Machine-learning estimates for materials that may not exist (not calculations)

crystal & symmetry & case & theory & 50% thermal conductivity accumulation frequency [cm-1] \\
\hline
Mn₂Si₂NiPt₃O₁₂ & P2₁, No. 4 & at a temperature of 300 K & ML-r2SCAN+U & 56.0 \\
YKMgSe₃ & P2₁/m, No. 11 & at a temperature of 300 K & ML-r2SCAN meta-GGA & 38.7 \\
RaCrP₂O₇ & P1̄, No. 2 & at a temperature of 300 K & ML-r2SCAN+U & 48.5 \\
ZrSi₂O₆ & C2/c, No. 15 & at a temperature of 300 K & ML-r2SCAN meta-GGA & 73.9 \\
silicon diarsenide & Pbam, No. 55 & at a temperature of 300 K & ML-r2SCAN+rVV10 & 56.9 \\
CoO(OH) & Pmn21 & at 300 K & ML-r2SCAN meta-GGA & 166 \\
Rb₂Nb₃Se₆Br₈Cl₄ & P1̄, No. 2 & at a temperature of 300 K & ML-r2SCAN+rVV10 & 21.3 \\
VS₂F₂ & P1̄, No. 2 & at a temperature of 300 K & ML-r2SCAN+rVV10 & 63.3 \\
RaSr₇CaS₉ & Amm2, No. 38 & at a temperature of 300 K & ML-r2SCAN+rVV10 & 44.3 \\
NbS2Cl2 & P-1 & at 300 K & ML-r2SCAN+rVV10 & 50.8 \\
Y₃ScO₆ & R3̄, No. 148 & at a temperature of 300 K & ML-r2SCAN meta-GGA & 65.6 \\
FeY₂Se₄ & P4̄2m, No. 111 & at a temperature of 300 K & ML-r2SCAN meta-GGA & 39.9 \\
Ba₄Ga₂Te₂Se₅ & P4/mbm, No. 127 & at a temperature of 300 K & ML-r2SCAN+rVV10 & 31.7 \\
Sr₃Mg₂Cu₂Sb₄ & P3̄m1, No. 164 & at a temperature of 300 K & ML-r2SCAN+rVV10 & 56.0 \\
ordered SbTe₁.₅S₁.₅As & R3̄m, No. 166 & at a temperature of 300 K & ML-r2SCAN+rVV10 & 38.4 \\
RbBe₃Po₂BiP₂ & P2/m, No. 10 & at a temperature of 300 K & ML-r2SCAN+rVV10 & 53.3 \\